Ba3PO2N2H [#62] was studied in ML-HSE06, where its predicted band gap equals 3.77 eV. ZrBaTeO6 [#149] was studied in ML-r²SCAN, where its electronic part of the relative permittivity at the r²SCAN level equals 3.37. Within ML-RPBE, the GaCoLa5(010) surface [#15] is found to have a RPBE-calculated hydrogen adsorption energy ΔE_H* of -0.72 eV. Within ML-r2SCAN+rVV10, HgCs6Se4 [#17] is found to have a hole mass of 5.1 mₑ. Within ML-r²SCAN, Sn5Pb2O14 [#136] is found to have a predicted band gap of 0.86 eV. HfYSbO6 [#163] was studied in ML-r²SCAN, where its static dielectric constant κ equals 14.9. CaYAgTe2Se [Pm] was studied in ML-r2SCAN and r2SCAN+rVV10, where its high-frequency dielectric constant equals 7.96. Within ML-r2SCAN+rVV10, amorphous Si32Se68 (remark: a learned potential made the glass) is found to have a dens. of 3.26 g cm⁻³. Sr2Eu4Si3Se12 [P-6] was studied in ML-r2SCAN+rVV10, where its predicted band gap equals 0.40 eV. Within ML-r²SCAN, Zn2Pt8Pd [C2/m] is found to have a formation energy of -0.24 eV/atom. Within ML-r²SCAN, Ti17Al12 [I-43m] is found to have a bulk modulus B0 of 114 GPa. Fr2HCl [#166] was studied in ML-r2SCAN+rVV10, where its formation energy equals -1.19 eV/atom. Within ML-r2SCAN with HSE06's shift, amorphous Te0.6Sn0.4 (remark: a learned potential made the glass; this method failed a lab check) is found to have a predicted Tauc optical gap of 0.41 eV. a-Al2O3 with a Mn3Hf metal gate was studied in ML-r²SCAN (remark: a learned potential made the glass), where its unrelaxed interfacial separation energy per unit area equals 3.03 J/m^2. Within ML-r2SCAN+U, the pyrochlore V2Dy2O7(110) surface (from the bulk band edges) (remark: 4f levels left out) is found to have an ionization potential (IP) of 4.53 eV. Zr5Hf2B4N4 [#166] was studied in ML-PBEsol, where its bulk modulus B0 equals 244 GPa.